ML estimates for real and hypothetical materials (not calculations):

Zr2Rh4GaGe3 in P-4m2 by ML-r2SCAN -> average sound speed v_avg 2.5 km/s
KPo4Te3 in Pm-3m by ML-r2SCAN+rVV10 -> bulk/shear modulus ratio 4.3
Fm-3m InTe(100) on P63/mmc Co(10-11), fit 4 by ML-r2SCAN+rVV10 -> contact potential difference (CPD) -0.5 eV
SrLa2Pt in #99 by ML-r2SCAN -> R(550 nm) 61 %
Si2CN4(100)/SiGe(110) interface by ML-r2SCAN+rVV10 with HSE06 band edges -> conduction band offset E_c(Si2CN4) − E_c(SiGe) 2.3 eV
Sr2Rh3Sn in R-3m by ML-r2SCAN -> L* (CIELAB colour) 81
AgTa2S4 in P-3m1 by ML-r2SCAN+rVV10 -> estimated electronic band gap E_g with SOC included 0.0 eV
KLiTm2Ti2O8 in #82 by ML-r2SCAN -> vibrational Helmholtz free energy at 100 K 63 meV/atom
Ce2BPd3Pt3 in #6 by ML-r2SCAN -> product of resistivity and mean free path 30 ×10⁻¹⁶ Ω m²
Ce4SiSbSe2 in P2/m by ML-r2SCAN+rVV10 -> average sound speed v_avg 2.7 km/s
AlPt5 in #65 by ML-r2SCAN -> bulk modulus 251 GPa
CsLiN2H4S2O6 in #4 by ML-r2SCAN -> sum of IR intensities 6742 km/mol
CsPaF6 in #67 by ML-r2SCAN+rVV10 -> band-gap shift per unit pressure -17 meV/GPa
Ni2Hg in #62 by ML-r2SCAN -> density of states at the Fermi level with spin-orbit coupling 0.8 per eV per atom
CaAuGaSn in #36 by ML-r2SCAN -> R(550 nm) 58 %
Ba2Ga6O11 in Pnnm by ML-r2SCAN+U -> magnetization M 0.00 μ_B/atom
K2MnS2 in #72, at a temperature of 300 K by ML-r2SCAN+rVV10 -> median mean free path of heat carriers 16 nm
LiBaSb in P4/nmm by ML-r2SCAN shifted to the HSE06 gap -> Δn (long-wavelength limit) 0.07
Y2InFe2Rh9 in I4/mmm by ML-r2SCAN -> spectral extent of optical hyperbolicity 0.00 eV
LiScNb2O7 in #5 by ML-r2SCAN shifted to the HSE06 gap -> Δn (long-wavelength limit) 0.06
C14H10NiN6O4 in #9 by ML-r2SCAN+rVV10 shifted to the HSE06 gap -> zero-frequency electronic refractive index 1.8
La3AgSiS7 in #173, at a temperature of 300 K by ML-r2SCAN -> κ_L 2.2 W/mK
Cd2(TeO4)(OH)2 in #25 by ML-r2SCAN -> non-SOC r2SCAN band gap 2.1 eV
CaCrF6 in P-3 by ML-r2SCAN+U -> average sound speed v_avg 2.3 km/s